Neural-network predictions for possibly hypothetical materials (not first-principles results).

Within ML-r2SCAN+rVV10 with HSE06 band edges, BaSe₃ (100)/LiZnN (110) is found to have a valence band lineup (BaSe₃ measured from LiZnN) of -0.5 eV.
Within ML-r2SCAN+rVV10 with HSE06 band edges, LiH (100)/SrIn₂P₂ (0001), lattice match 2 is found to have a valence band lineup (LiH measured from SrIn₂P₂) of -2.0 eV.
LiF (100)/Ca₃Sn₂O₇ (100) [Cmcm] was studied in ML-r2SCAN+rVV10 with HSE06 band edges, where its valence band lineup (LiF measured from Ca₃Sn₂O₇) equals -3.2 eV.
Within ML-r2SCAN+rVV10 with HSE06 band edges, I4/mmm Ca4Sb2O(001) on R-3m BaGeF6(01-12) is found to have a valence band lineup (Ca₄Sb₂O measured from BaGeF₆) of 6.8 eV.
Pnma LaYO3(100) on P63/mmc BN(0001) was studied in ML-r2SCAN+rVV10 with HSE06 band edges, where its valence band lineup (LaYO₃ measured from BN) equals 0.1 eV.
NaCl (110)/NaScO₂ (0001) was studied in ML-r2SCAN+rVV10 with HSE06 band edges, where its valence band lineup (NaCl measured from NaScO₂) equals -1.8 eV.
Cu₂WS₄ (001)/Ba₂ZrS₄ (001) was studied in ML-r2SCAN+rVV10 with HSE06 band edges, where its valence band lineup (Cu₂WS₄ measured from Ba₂ZrS₄) equals -1.1 eV.
Within ML-r2SCAN+rVV10 with HSE06 band edges, KCl (100)/Ge (110) is found to have a valence band lineup (KCl measured from Ge) of -3.3 eV.
Within ML-r2SCAN+rVV10 with HSE06 band edges, Ca₃SnO (100)/Ca₂ZnN₂ (001) is found to have a valence band lineup (Ca₃SnO measured from Ca₂ZnN₂) of 1.7 eV.
Within ML-r2SCAN+rVV10 with HSE06 band edges, Mg₃Sb₂ (0001)/NaI (100) is found to have a valence band lineup (Mg₃Sb₂ measured from NaI) of 3.1 eV.
RbAgO (110)/trigonal GeO₂ (101̄0) was studied in ML-r2SCAN+rVV10 with HSE06 band edges, where its valence band lineup (RbAgO measured from GeO₂) equals 2.5 eV.
cubic GeTe (100)/AgScSe₂ (0001) was studied in ML-r2SCAN+rVV10 with HSE06 band edges, where its valence band lineup (GeTe measured from AgScSe₂) equals 0.2 eV.
Within ML-r2SCAN+rVV10 with HSE06 band edges, Fm-3m LiH(100) on P-3m1 CaCd2Sb2(0001) is found to have a valence band lineup (LiH measured from CaCd₂Sb₂) of -2.2 eV.
Pnma AlO2H(100) on I-42d CuInS2(110) was studied in ML-r2SCAN+rVV10 with HSE06 band edges, where its valence band lineup (AlO₂H measured from CuInS₂) equals -3.0 eV.
ZnGa₂O₄ (100)/Li₃TaO₄ (001) was studied in ML-r2SCAN+rVV10 with HSE06 band edges, where its valence band lineup (ZnGa₂O₄ measured from Li₃TaO₄) equals -1.1 eV.
Within ML-r2SCAN+rVV10 with HSE06 band edges, Pmc21 InGaN2(100) [wurtzite (11-20)] on Pm-3m BaSnO3(100) is found to have a valence band lineup (InGaN₂ measured from BaSnO₃) of 1.7 eV.